Properties predicted by machine learning for real and hypothetical materials (not calculations):

B13H21NO2 [P-1]; ML-r2SCAN+rVV10 shifted to the HSE06 gap; refractive index extrapolated to infinite wavelength 1.68
neodymium barium titanium oxide (Nd2BaTiO6) [P21/c]; ML-r2SCAN shifted to the HSE06 gap; refractive index extrapolated to infinite wavelength 2.07
rubidium silver iridium chloride (Rb2AgIrCl6) [P3m1]; ML-r2SCAN+rVV10 shifted to the HSE06 gap; refractive index extrapolated to infinite wavelength 1.90
Cl5H4Rb [I41/a]; ML-r2SCAN shifted to the HSE06 gap; refractive index extrapolated to infinite wavelength 1.577
LuNpTa2O9 [P21/m]; ML-r2SCAN shifted to the HSE06 gap; refractive index extrapolated to infinite wavelength 2.12
barium iron americium oxide (Ba3Fe2AmO9) [C2/m]; ML-r2SCAN shifted to the HSE06 gap; refractive index extrapolated to infinite wavelength 2.61
AsO4Pr [P21/c]; ML-r2SCAN shifted to the HSE06 gap; refractive index extrapolated to infinite wavelength 1.85
Al4Ge3Sb4SiO24 [Cmm2]; ML-r2SCAN+rVV10 shifted to the HSE06 gap; refractive index extrapolated to infinite wavelength 1.88
La2HfN2Se2 [P1]; ML-r2SCAN shifted to the HSE06 gap; refractive index extrapolated to infinite wavelength 2.72
Mg8Ir4Ru4Se3O21 [Pnnm]; ML-r2SCAN shifted to the HSE06 gap; refractive index extrapolated to infinite wavelength 2.69
magnesium iron tantalum sulfide (Mg2FeTa2S8) [C2/c]; ML-r2SCAN+U shifted to the HSE06 gap; refractive index extrapolated to infinite wavelength 2.80
B24Br2H26S2 [Pbca]; ML-r2SCAN+rVV10 shifted to the HSE06 gap; refractive index extrapolated to infinite wavelength 1.83